# Output of a DFT surrogate for materials that may not exist

Q: What does ML-r2SCAN+rVV10 give for glassy ZnO–Ga2O3–Nb2O5 (84.4 mol% ZnO, 12.1 mol% Ga2O3, 3.5 mol% Nb2O5) (remark: a learned potential made the glass)?
A: The formation energy is -1.8 eV/atom.

Q: What does ML-r2SCAN+rVV10 give for glassy Ge16Si12Te49Se23 (at.%) (remark: a learned potential made the glass)?
A: The formation energy is -0.1 eV/atom.

Task: estimate the ML-r2SCAN+rVV10 result for glassy Sn10Ge7As16Te67 (at.%) (remark: a learned potential made the glass).
Answer: formation energy 0.1 eV/atom

Task: estimate the ML-r2SCAN+rVV10 result for glassy ZnO-In2O3-SnO2 (molar ratio 86.6:7:6.4) (remark: a learned potential made the glass).
Answer: formation energy -1.6 eV/atom

Task: estimate the ML-r2SCAN+rVV10 result for glassy ZnO–SnO2–Ga2O3 (49.4 mol% ZnO, 38.2 mol% SnO2, 12.4 mol% Ga2O3) (remark: a learned potential made the glass).
Answer: formation energy -1.7 eV/atom

Task: estimate the ML-r2SCAN+rVV10 result for glassy Nb47Si30N23 (at.%, 2.934 g/cc) (remark: a learned potential made the glass).
Answer: formation energy -0.4 eV/atom

Task: estimate the ML-r2SCAN+rVV10 result for glassy Nb2O5–TiO2–ZrO2 (23.5 mol% Nb2O5, 39.5 mol% TiO2, 37 mol% ZrO2) (remark: a learned potential made the glass).
Answer: formation energy -3.2 eV/atom

Q: What does ML-r2SCAN+rVV10 give for glassy Al0.48Hf0.28Y0.24O0.85N0.52 (remark: a learned potential made the glass)?
A: The formation energy is -2.7 eV/atom.

Q: What does ML-r2SCAN give for glassy W63Zr30Te7 (at.%) (remark: a learned potential made the glass)?
A: The formation energy is 0.2 eV/atom.

Q: What does ML-r2SCAN+rVV10 give for glassy In2O3–Ga2O3–ZnO–WO3 (25.4 mol% In2O3, 19.6 mol% Ga2O3, 31.9 mol% ZnO, 23.2 mol% WO3) (remark: a learned potential made the glass)?
A: The formation energy is -1.9 eV/atom.

Q: What does ML-r2SCAN+rVV10 give for amorphous Si66Zn21La13 oxynitride with 19% N (remark: a learned potential made the glass)?
A: The formation energy is -2.5 eV/atom.

Q: What does ML-r2SCAN+rVV10 give for glassy HfO2–SiO2–Al2O3 (67.7 mol% HfO2, 24.7 mol% SiO2, 7.5 mol% Al2O3) (remark: a learned potential made the glass)?
A: The formation energy is -3.5 eV/atom.

Task: estimate the ML-r2SCAN+rVV10 result for glassy SrO–GeO2–CaO (81 mol% SrO, 11 mol% GeO2, 8 mol% CaO) (remark: a learned potential made the glass).
Answer: formation energy -2.9 eV/atom

Q: What does ML-r2SCAN+rVV10 give for amorphous Hf94W6 oxide (remark: a learned potential made the glass)?
A: The formation energy is -3.6 eV/atom.

Task: estimate the ML-r2SCAN+rVV10 result for amorphous Ge36Te38S26 (remark: a learned potential made the glass).
Answer: formation energy -0.1 eV/atom

Q: What does ML-r2SCAN+rVV10 give for amorphous Ta65Ge24Zr11 oxide (remark: a learned potential made the glass)?
A: The formation energy is -2.8 eV/atom.

Task: estimate the ML-r2SCAN+rVV10 result for amorphous Al71Ba19Si7Hf3 oxynitride with 70% N (remark: a learned potential made the glass).
Answer: formation energy -1.9 eV/atom

Task: estimate the ML-r2SCAN result for glassy Zr55Al22N23 (at.%) (remark: a learned potential made the glass).
Answer: formation energy -0.9 eV/atom

Task: estimate the ML-r2SCAN+rVV10 result for glassy In8Te7S85 (at.%) (remark: a learned potential made the glass).
Answer: formation energy 0.0 eV/atom

Q: What does ML-r2SCAN give for amorphous Fe62B24Zr14 (remark: a learned potential made the glass)?
A: The formation energy is -0.1 eV/atom.

Q: What does ML-r2SCAN+rVV10 give for glassy SiO2–P2O5–Al2O3–Bi2O3 (72.6 mol% SiO2, 18.5 mol% P2O5, 7 mol% Al2O3, 1.9 mol% Bi2O3) (remark: a learned potential made the glass)?
A: The formation energy is -2.8 eV/atom.

Task: estimate the ML-r2SCAN+rVV10 result for amorphous Sb49Ge6Se45 (remark: a learned potential made the glass).
Answer: formation energy -0.1 eV/atom

Q: What does ML-r2SCAN+rVV10 give for amorphous Ge46In32Te22 (remark: a learned potential made the glass)?
A: The formation energy is 0.0 eV/atom.

Q: What does ML-r2SCAN+rVV10 give for glassy HfO2–Al2O3–SrO–BaO (49.1 mol% HfO2, 19.8 mol% Al2O3, 18 mol% SrO, 13.2 mol% BaO) (remark: a learned potential made the glass)?
A: The formation energy is -3.5 eV/atom.

Q: What does ML-r2SCAN+rVV10 give for glassy Y2O3–Al2O3 (52 mol% Y2O3, 48 mol% Al2O3) (remark: a learned potential made the glass)?
A: The formation energy is -3.6 eV/atom.

Q: What does ML-r2SCAN+rVV10 give for amorphous As33In8Se59 (remark: a learned potential made the glass)?
A: The formation energy is -0.1 eV/atom.

Q: What does ML-r2SCAN+rVV10 give for glassy TiO2–Nb2O5–GeO2 (57.5 mol% TiO2, 19.8 mol% Nb2O5, 22.8 mol% GeO2) (remark: a learned potential made the glass)?
A: The formation energy is -2.8 eV/atom.

Task: estimate the ML-r2SCAN+rVV10 result for glassy WO3–TiO2–Bi2O3 (58.5 mol% WO3, 35.1 mol% TiO2, 6.4 mol% Bi2O3) (remark: a learned potential made the glass).
Answer: formation energy -2.5 eV/atom

Q: What does ML-r2SCAN+rVV10 give for glassy Ge15Sb17Te64Se4 (at.%) (remark: a learned potential made the glass)?
A: The formation energy is 0.0 eV/atom.

Task: estimate the ML-r2SCAN+rVV10 result for amorphous Si50Al34Zr16 oxide (remark: a learned potential made the glass).
Answer: formation energy -3.1 eV/atom

Q: What does ML-r2SCAN+rVV10 give for glassy Nb2O5–SiO2–GeO2–TiO2 (47.1 mol% Nb2O5, 27.9 mol% SiO2, 17.6 mol% GeO2, 7.4 mol% TiO2) (remark: a learned potential made the glass)?
A: The formation energy is -2.8 eV/atom.

Task: estimate the ML-r2SCAN+rVV10 result for glassy Si68C19N13 (2.359 g/cc) (remark: a learned potential made the glass).
Answer: formation energy 0.1 eV/atom